ML-r2SCAN+U predicts that the (2-10) facet of triclinic Mn8Zr3Te4O22 (#1) (from the bulk band edges) has a VBM depth below vacuum of 5.31 eV.
ML-r²SCAN gives the (010) facet of monoclinic CaBa5O6 (#12) (from the bulk band edges) a VBM depth below vacuum of 2.93 eV.
ML-HSE gives the (010) facet of monoclinic UCaBa2O6 (#14) (from the bulk band edges) a VBM depth below vacuum of 6.71 eV.
ML-r2SCAN+U predicts that the (100) facet of tetragonal CuLiO2 (#88) (from the bulk band edges) has a VBM depth below vacuum of 6.95 eV.